Estimated by a model fitted to DFT

A15 Nb3Te(110) grown on hexagonal MgTe(11-20) | estimated r²SCAN+rVV10 (remark: this method failed a lab check: work of separation) | work of separation: 1.78 J/m²
P-Ti3AlC(100) grown on tetragonal Ba3TiS5(001) | estimated r²SCAN+rVV10 (remark: this method failed a lab check: work of separation) | work of separation: 1.39 J/m²
rhombohedral RbTmO2(10-14) grown on cubic Cs2TeCl6(110) | estimated r²SCAN+rVV10 | work of separation: 0.4 J/m²
Fm-3m DyH2(111) on P-1 In4Sn3O12(01-1) | estimated r²SCAN+rVV10 (remark: this method failed a lab check: work of separation) | work of separation: 2.76 J/m²
Fd-3m Ti2C(100) on Fm-3m ScSe(100) | estimated r²SCAN+rVV10 | work of separation: 1.53 J/m²
Pm-3m HfRu(100) on Im-3m K(100) | estimated r²SCAN+rVV10 | work of separation: 1.25 J/m²
tetragonal AgAlS2(101) grown on orthorhombic RbO(001) | estimated r²SCAN+rVV10 | work of separation: 0.36 J/m²
Pm-3m HoTl(111) on P63mc BeO(0001)A | estimated r²SCAN+rVV10 (remark: this method failed a lab check: work of separation) | work of separation: 2.17 J/m²